Surrogate-model predictions

1. Ir₃Ge₇(100)/FeAs₂(101): ML-predicted r²SCAN+rVV10 (remark: this method failed a lab check: work of separation) ideal work of separation (W_sep) 2.2 J m⁻²
2. PdGa(111)/Mg(101̄0): ML-predicted r²SCAN+rVV10 ideal work of separation (W_sep) 2.5 J m⁻²
3. ZnAs₂(100)/SrTiO₃(100): ML-predicted r²SCAN+rVV10 ideal work of separation (W_sep) 0.58 J m⁻²
4. PrB₆(111)/NiSb(101̄0): ML-predicted r²SCAN+rVV10 ideal work of separation (W_sep) 0.96 J m⁻²
5. SrTe(100)/KI(110): ML-predicted r²SCAN+rVV10 ideal work of separation (W_sep) 0.26 J m⁻²
6. Fe(110)/BaCu₂S₂(100): ML-predicted r²SCAN+rVV10 (remark: this method failed a lab check: work of separation) ideal work of separation (W_sep) 2.37 J m⁻²
7. Nb₃Sn(100)/YRh₂(100): ML-predicted r²SCAN+rVV10 ideal work of separation (W_sep) 4.63 J m⁻²
8. Sr₃Sn₂O₇(100)/PrSF(001): ML-predicted r²SCAN+rVV10 ideal work of separation (W_sep) 0.94 J m⁻²
9. Ti₃Al(0001)/SrTl(110): ML-predicted r²SCAN+rVV10 ideal work of separation (W_sep) 2.06 J m⁻²
10. Cr(111)/PdTe(101̄0): ML-predicted r²SCAN+rVV10 ideal work of separation (W_sep) 2.84 J m⁻²
11. TiAl(101)/LiC(101): ML-predicted r²SCAN+rVV10 (remark: this method failed a lab check: work of separation) ideal work of separation (W_sep) 1.67 J m⁻²
12. InGaO₃(0001)/cubic CdS(110): ML-predicted r²SCAN+rVV10 ideal work of separation (W_sep) 1.15 J m⁻²
13. Ti₃InN(100)/MoSe₂(0001): ML-predicted r²SCAN+rVV10 (remark: this method failed a lab check: work of separation) ideal work of separation (W_sep) 1.19 J m⁻²
14. HoRh(111)/MnTe(0001): ML-predicted r²SCAN+rVV10 (remark: this method failed a lab check: work of separation) ideal work of separation (W_sep) 1.94 J m⁻²
15. LiNbO₃(112̄0) with a Ta(110) overlayer: ML-predicted r²SCAN+rVV10 (remark: this method failed a lab check: a work of adhesion's change between two substrates) separation work 2.63 J m⁻²
16. NbB₂(112̄0)/Pt(100): ML-predicted r²SCAN+rVV10 ideal work of separation (W_sep) 5.12 J m⁻²
17. K₂PtS₂(001)/BaAgSb(0001): ML-predicted r²SCAN+rVV10 ideal work of separation (W_sep) 0.92 J m⁻²
18. Be(101̄1)/B₆As(101̄1): ML-predicted r²SCAN+rVV10 (remark: this method failed a lab check: work of separation) ideal work of separation (W_sep) 2.63 J m⁻²
19. Zr₂InN(0001)/Ti₄O₅(101): ML-predicted r²SCAN+rVV10 ideal work of separation (W_sep) 3.15 J m⁻²
20. ThTe(110)/Ti₂N(111): ML-predicted r²SCAN+rVV10 ideal work of separation (W_sep) 2.39 J m⁻²
21. W₂C(101)/ZrTe₂(0001): ML-predicted r²SCAN+rVV10 ideal work of separation (W_sep) 1.76 J m⁻²
22. CoGa₃(100)/MgPd(100): ML-predicted r²SCAN+rVV10 ideal work of separation (W_sep) 3.41 J m⁻²
23. BiO₂(100)/InGaP₂(100) [zincblende (110)]: ML-predicted r²SCAN+rVV10 ideal work of separation (W_sep) 1.36 J m⁻²
24. Ta₃S₂(010)/LaCuOS(001): ML-predicted r²SCAN+rVV10 (remark: this method failed a lab check: work of separation) ideal work of separation (W_sep) 0.76 J m⁻²
25. ZrTe₂(0001)/Na(100): ML-predicted r²SCAN+rVV10 ideal work of separation (W_sep) 0.89 J m⁻²
26. W₂B(101)/CrB₄(100): ML-predicted r²SCAN+rVV10 ideal work of separation (W_sep) 5.31 J m⁻²
27. Cu3Au(111) on Zr-ended SrZrO3(010) (orthorhombic perovskite structure): ML-predicted r²SCAN+rVV10 (remark: this method failed a lab check: a work of adhesion's change between two substrates) separation work 1.13 J m⁻²
28. P63/mmc Cr2AlC(0001) on P2/c MgWO4(010): ML-predicted r²SCAN+rVV10 (remark: this method failed a lab check: work of separation) ideal work of separation (W_sep) 1.48 J m⁻²
29. F-43m ZnTe(100) on C2/c Li3TaO4(001): ML-predicted r²SCAN+rVV10 ideal work of separation (W_sep) 0.76 J m⁻²
30. TaB(101) with a W(110) overlayer: ML-predicted r²SCAN+rVV10 (remark: this method has passed no lab check, and failed one on pairs that react) separation work 4.78 J m⁻²
31. P63/mmc Zr(10-10) on P-3m1 ZrS2(0001): ML-predicted r²SCAN+rVV10 (remark: this method failed a lab check: work of separation) ideal work of separation (W_sep) 2.36 J m⁻²
32. Ir₃Si₄(100)/Ir₃Si(001): ML-predicted r²SCAN+rVV10 ideal work of separation (W_sep) 4.65 J m⁻²